Rough figures, taken from calculations and perturbed at random

We ran approximate HSE06 on a nearest-neighbor pair of a missing N atom and Ga replacing an Al atom in wurtzite AlN and found that its binding energy (positive if they attract) (Ga_Al(0) + v_N(-2) → Ga_Al–v_N(-2)) is 1.38 eV. When the F_O-Sr_Hf complex in Hf0.5Zr0.5O2 in hafnia's polar orthorhombic form, with Hf and Zr in alternate (001) planes is calculated with approximate HSE06, the energy gain upon F_O(-1) + Sr_Hf(-2) → F_O–Sr_Hf(-3) is 0.01 eV. We ran approximate HSE06 on one C atom in place of a host Si atom with C at a site normally held by Si as its nearest neighbour in α-quartz SiO2 and found that its equilibrium binding energy at the valence band's top is 0.3 eV. When a nearest-neighbor pair of interstitial oxygen and bismuth on the germanium site in diamond-cubic Ge (Fd-3m) is calculated with approximate HSE06, the binding energy with pair and constituents neutral is -0.03 eV. We ran approximate HSE06 on the Zn_In substitutional defect next to Mo substituting for In in bixbyite In2O3 and found that its Fermi-level-dependent binding energy at mid-gap is 1.23 eV. We ran approximate HSE06 on Ca on Y's site next to Si on Y's site in bixbyite Y2O3 and found that its binding energy associated with Ca_Y(-1) + Si_Y(-1) → Ca_Y–Si_Y(-2) is -0.09 eV. We ran approximate HSE06 on Ti on Hf's site next to Y on Hf's site in monoclinic HfO2 (P21/c) and found that its binding energy (positive if they attract) (Ti_Hf(-2) + Y_Hf(-1) → Ti_Hf–Y_Hf(-3)) is -0.36 eV. We ran approximate HSE06 on C on Al's site next to a vacancy of Al in α-Al2O3 (remark: v_Al can rearrange into a lower defect) and found that its energy lowering upon pairing, C_Al(+1) + v_Al(0) → C_Al–v_Al(+1) is 1.62 eV. We ran approximate HSE06 on a Ti_Mo substitution paired with a H_i interstitial in molybdenite (MoS2) (P63/mmc) and found that its pair binding energy at total charge -1 is 1.52 eV. When As on Si's site next to As on Si's site in diamond cubic Si is calculated with approximate HSE06, the binding energy of the 0 complex is 0.24 eV. We ran approximate HSE06 on the Ge_Ga-In_Ga pair in wurtzite GaN and found that its binding energy (positive if they attract) (Fermi level at the valence band's top) is -0.04 eV. When substitutional vanadium on the silicon site next to antisite carbon on the silicon sublattice in 4H-SiC (No. 186) is calculated with approximate HSE06, the binding energy of the complex (positive = bound) for (C_Si–vanadium_Si)⁰ formed from C_Si⁰ + vanadium_Si⁰ is 0.02 eV.